Machine-learning estimates for real and hypothetical materials (not simulated directly):

Within ML-r2SCAN+rVV10, the (001) surface of CdAl(HAsO4)(AsO4)·2H2O (space group P21) is found to have a specific surface energy of 0.59 J m⁻².

AlTiNS2 (space group No. 12) was studied in ML-r²SCAN, where its high-frequency dielectric constant equals 10.7.

Within ML-r2SCAN+rVV10 with HSE06 band edges, tetragonal MoO2 (001) on a cubic C (110) substrate (remark: this method failed a lab check) is found to have a barrier height ΦBn of 4.22 eV.

NaWO3I (space group No. 11) was studied in ML-r²SCAN, where its hole effective mass equals 1.16 m0.

Within ML-r2SCAN with HSE06 band edges, Cl on O's site in ScAlO3 (space group Pnma) (in the growth that favours it most) (remark: further charges may be stable) is found to have a formation energy with the Fermi level at midgap of 2.60 eV.

Within ML-HSE, the P_{S} defect in magnesium sulfide (MgS) (space group No. 225) (remark: further charges may be stable) is found to have a (0/-1) defect level above the top of the valence band of 1.27 eV.

Within ML-r2SCAN+rVV10, GaSe monolayer contacted by Nb2CS2 is found to have an ideal work of separation (unrelaxed) of 0.28 J m⁻².

ScAu on O-terminated diamond(001) was studied in ML-r²SCAN, where its interface energy equals -6.18 J m⁻².